P42/mnm TaO2(100) on Fd-3m Si(111), fit 2; ML-r2SCAN+rVV10 with HSE06 band edges (remark: this method failed a lab check); p-type SBH 0.46 eV